Calculated results with some random noise added

[approximate HSE06] HfZrO4 (hafnium zirconium oxide) [Pc, #7], Al_Hf-Ta_Hf, ordered alloy structure: pairing energy (isolated defects minus complex) for Al_Hf[-1] + Ta_Hf[+1] → (Al_Hf-Ta_Hf)[0] = 0.77 eV
[approximate HSE06] monoclinic HfO2 [P2_1/c, #14], S_O-W_Hf (remark: a level of S_O–W_Hf may be missing): transition level ε(+4/+2) measured from the VBM = 1.75 eV
[approximate HSE06] 4H-SiC [P6_3mc, #186], defect pair of vanadium on the Si site and interstitial C: transition level ε(+2/+1) measured down from the CBM = 2.27 eV
[approximate HSE06] monoclinic ZrO2 [P21/c], Ti on Zr's site next to interstitial F (remark: Ti_Zr–F_i(+1) can rearrange into a lower defect; Ti_Zr–F_i(+1) is lower with its parts further apart; the host may rearrange around Ti_Zr–F_i(+1); a lower state of Ti_Zr–F_i(+1) may be missing; Ti_Zr–F_i can rearrange into a lower defect; F_i(+1) can rearrange into a lower defect; F_i can rearrange into a lower defect): pairing energy (isolated defects minus complex) for Ti_Zr[0] + F_i[+1] → (Ti_Zr-F_i)[+1] = 0.68 eV
[approximate HSE06] α-Al2O3 [R-3c, #167], La_Al-Ti_Al: pairing energy (isolated defects minus complex) for neutral defects = 0.39 eV
[approximate HSE06] rutile GeO2, Vac_Ge (remark: the host may rearrange around v_Ge(-1); v_Ge can rearrange into a lower defect): transition level ε(-1/-2) measured from the VBM = 1.2 eV
[approximate HSE06] diamond cubic Si [Fd-3m], Pt on Si's site next to Se on Si's site: pairing energy (isolated defects minus complex) for neutral defects = 1.51 eV
[approximate HSE06] wurtzite GaN [P6_3mc, #186], C_Ga-C_Ga: transition level ε(+1/0) measured from the VBM = 2.43 eV
[approximate HSE06] alpha-quartz SiO2 [P3_221, #154], B_Si-C_Si (remark: the host may rearrange around B_Si–C_Si(+1)): transition level ε(+1/0) measured from the VBM = 0.63 eV
[approximate r²SCAN] rock-salt MgO, In hopping between interstitial positions, q = +3 (remark: In r2SCAN a form with the displaced host atom further from the guest, or the host further rearranged, lies up to 0.9 eV below the lowest compact form): energy barrier for three-dimensional migration = 1.58 eV
[approximate HSE06] wurtzite BeO [P63mc], F on O's site next to a vacancy of O: pairing energy (isolated defects minus complex) for EF = Ev + Eg/2 = -0.17 eV
[approximate HSE06] zinc-blende CdTe, Ga_Cd-Vac_Te: pairing energy (isolated defects minus complex) for Ga_Cd[+1] + Vac_Te[0] + 2 e⁻ → (Ga_Cd-Vac_Te)[-1] = 0.4 eV